Surrogate-model predictions

a P2_13 CoSi(100)/I-4 Ni3P(110) stack was studied in ML-predicted r2SCAN+rVV10, where its work of separation W_sep equals 3.25 J/m2.

a R-3c LaCuO3(01-12)/Pnma Cr3C2(001) stack was studied in ML-predicted r2SCAN+rVV10, where its work of separation W_sep equals 5.74 J/m2.

Ce(111) on ZrO2(210) (polar orthorhombic hafnia structure) was studied in ML-predicted r2SCAN+rVV10 (remark: this method failed a lab check: a work of adhesion's change between two substrates), where its work of separation W_sep equals 1.82 J/m2.

Fm-3m Al(111) on Pm-3m Ti3InN(111) was studied in ML-predicted r2SCAN+rVV10, where its work of separation W_sep equals 2.89 J/m2.